Learned estimates of DFT results for materials that may not exist

Th<sub>2</sub>N<sub>2</sub>Te(103) with a hexagonal niobium nitride (10-10) overlayer | ML-r²SCAN+rVV10 with HSE06 band edges (remark: this method failed a lab check) | Φ<sub>Bn</sub>: 1.84 eV
R-3m PdCoO2(01-12) on R-3m NaInS2(10-14) | ML-r²SCAN+rVV10 with HSE06 band edges (remark: this method failed a lab check) | Φ<sub>Bn</sub>: 0.86 eV
P63/mcm Hf5Ge3(10-10) on I-42d CuInS2(101) | ML-r²SCAN+rVV10 with HSE06 band edges (remark: this method failed a lab check) | Φ<sub>Bn</sub>: 0.25 eV
aluminum nitride (10-10) with a titanium aluminide (001) overlayer | ML-r²SCAN+rVV10 with HSE06 band edges (remark: this method failed a lab check) | Φ<sub>Bn</sub>: 2.43 eV
Fm-3m InTe(110) on Pm-3m CsBr(110), fit 2 | ML-r²SCAN+rVV10 with HSE06 band edges (remark: this method failed a lab check) | Φ<sub>Bn</sub>: 2.98 eV
C2/m TaAs2(20-1) on Pnma NdRhO3(001) | ML-r²SCAN+rVV10 with HSE06 band edges (remark: this method failed a lab check; 4f levels left out) | Φ<sub>Bn</sub>: 0.82 eV
P6222 NbSi2(0001) on P63/mmc MoS2(0001) | ML-r²SCAN+rVV10 with HSE06 band edges (remark: this method failed a lab check) | Φ<sub>Bn</sub>: 0.46 eV
silver gallium sulfide (110) with a dinickel germanide (001) overlayer, coincidence cell 4 | ML-r²SCAN+rVV10 with HSE06 band edges (remark: this method failed a lab check) | Φ<sub>Bn</sub>: 0.84 eV